formula & functional & remark & mass per unit volume [g/cm³] \\
\hline
amorphous 57.9CaO-36.8SrO-5.3La$_{2}$O$_{3}$ (mol%) & ML-r²SCAN+rVV10 & a learned potential made the glass & 3.8 \\
amorphous Si70Ca30 oxynitride with 27% N & ML-r²SCAN+rVV10 & a learned potential made the glass & 2.8 \\
amorphous Si73B13La14 oxynitride with 49% N & ML-r²SCAN+rVV10 & a learned potential made the glass & 3.3 \\
amorphous Si58Y28B14 oxynitride with 60% N & ML-r²SCAN+rVV10 & a learned potential made the glass & 3.6 \\